Ni4PdN (C2/c), (11-2) surface; ML-DFT (r2SCAN); adsorption energy of O by r2SCAN: 0.02 eV
Lu4Sn3Te6S6 (R-3m); ML-r²SCAN and r²SCAN+rVV10; electronic permittivity: 8.7
Ho3Ga2Cu2Te3I11 (Pmmn); ML-r²SCAN+rVV10 (remark: without LO-TO splitting); top optical phonon: 231 cm⁻¹
GaAs0.6875Sb0.3125/In0.25Al0.6875Ga0.0625As on GaAs(001); ML-HSE06 + SOC (remark: this method failed a lab check); hole barrier from the first layer into the second: 0.77 eV